1. Li2PdO2(001) on a SrMg2Sb2(0001) substrate: ML-r2SCAN+rVV10 (remark: this method failed a lab check) interface separation energy 1.0 J m-2
2. F-43m ScPdSb(100) on Pnma SrZrO3(010): ML-r2SCAN+rVV10 (remark: this method failed a lab check) interface separation energy 1.2 J m-2
3. Al0.0625Ga0.9375As0.625P0.375/In0.1875Ga0.8125As0.875P0.125 interface, strained to GaAs (001): ML-HSE06 + SOC (remark: this method failed a lab check) valence band lineup (Al0.0625Ga0.9375As0.625P0.375 measured from In0.1875Ga0.8125As0.875P0.125) -0.2 eV
4. FeAg (space group P4/mmm): ML-DFT-r2SCAN orientation-averaged linear expansion coefficient α(300 K) 17 ppm/K
5. In3SbS4 (space group Pnma), polonium on the antimony site: ML-DD-RSH-CAM (remark: further charges may be stable) (1+/0) defect level above the top of the valence band 1.1 eV
6. amorphous Ge70La30 oxynitride with 38% N: ML-DFT-r2SCAN (remark: a learned potential made the glass) ΔE_form -1.9 eV per atom
7. Ta6CoB2 (space group P-62m): ML-DFT-r2SCAN formation energy per atom -0.4 eV per atom
8. Ni(100) contact to Bi2Te3 monolayer: ML-r2SCAN+rVV10 unrelaxed work of separation W_sep 2.8 J m-2
9. amorphous La0.45Si0.4Al0.15O1.074N0.418: ML-DFT-r2SCAN (remark: a learned potential made the glass) estimated energy gap including band tails 3.2 eV
10. KTaO3/Ca0.5Pb0.5HfO3 on LaSc0.25In0.75O3(001): an ML model of a dielectric-dependent hybrid + SOC (remark: this method failed a lab check) conduction band lineup (Ca0.5Pb0.5HfO3 measured from KTaO3) 1.7 eV
11. BaMnSbF(101) surface (space group P4/nmm), from the bulk band edges: ML-DFT-r2SCAN E_vac − E_VBM 3.5 eV
12. La3Y9Nb3InGa3Fe (space group Cmmm): ML-DFT-r2SCAN free-carrier plasma frequency 2.0 eV
13. LiBMo2W2O14 (space group P-1): ML-DFT-r2SCAN high-frequency dielectric constant ε∞ 4.3
14. Ga3SbAs2 (space group F-43m), gallium-on-arsenic antisite defect: ML-r2SCAN with HSE06 band edges (remark: further charges may be stable) (0/1−) defect level above the top of the valence band 0.2 eV
15. Rb2NiSe3(100) surface (space group Pnma), from the bulk band edges: ML-DFT-HSE06 E_vac − E_VBM 4.5 eV
16. NaLa4S5(110) surface (space group I4/m): ML-r2SCAN+rVV10 work function φ 2.1 eV
17. amorphous Sb11Se66S23: an ML model of a learned potential mass per unit volume 4.0 g/cc
18. ordered InAs0.25P0.75 (space group P-43m), carbon on the phosphorus site, growth conditions most conducive to defect formation: ML-r2SCAN+rVV10 with HSE06 band edges (remark: further charges may be stable) defect formation enthalpy with the Fermi energy at midgap 2.4 eV
19. Ba3P14(010)/rhombohedral Ga2O3(0001) interface: ML-r2SCAN+rVV10 with HSE06 band edges valence band lineup (Ba3P14 measured from Ga2O3) 2.2 eV
20. Pm-3m AuZn(110) on I41/a SrMoO4(001): ML-r2SCAN+rVV10 with HSE06 band edges (remark: this method failed a lab check) ΦBn 0.9 eV
21. amorphous Ge23Ta8Se62In7: ML-r2SCAN with HSE06's shift (remark: a learned potential made the glass; this method failed a lab check) estimated Tauc gap 1.6 eV
22. amorphous 50HfO2·31SiO2·19SrO: ML-r2SCAN+rVV10 (remark: a learned potential made the glass) elastic modulus (E) 94 GPa
23. RhZrGe (space group P4/nmm): ML-DFT-HSE06 estimated bandgap energy 0.0 eV
24. amorphous Si0.83Hf0.17O0.38N1.08: ML-r2SCAN+rVV10 (remark: a learned potential made the glass) density (d) 4.2 g/cc
25. InAs0.25P0.75/GaSb interface, strained to InAs0.75Sb0.25 (001): ML-HSE06 + SOC (remark: this method failed a lab check) valence band lineup (InAs0.25P0.75 measured from GaSb) -0.7 eV
26. amorphous (HfO2)0.86(SiO2)0.14: ML-DFT-r2SCAN (remark: a learned potential made the glass) ε(0) 16
27. ZnGeSiO5 (space group Pnnm): ML-DFT-HSE06 estimated bandgap energy 4.9 eV
28. BaCdNF (space group P4/nmm), temperature: 300: ML-DFT-r2SCAN isotopically pure average lattice thermal conductivity at 300 K (r2SCAN, BTE) 2.7 W/(m·K)
29. Pd(001) on Li2O(111) (antifluorite structure): ML-r2SCAN+rVV10 (remark: this method failed a lab check) work of interfacial separation per unit area 1.0 J m-2
30. Rb4Na3Hf2Bi3O12 (space group Pbcn): ML-DFT-r2SCAN r2SCAN electronic dielectric constant 3.5
31. amorphous Ga11As19Sb16S54: an ML model of a learned potential mass per unit volume 3.7 g/cc
32. Fe8SiBi2 (space group C2/m): ML-DFT-r2SCAN estimated bandgap energy 0.0 eV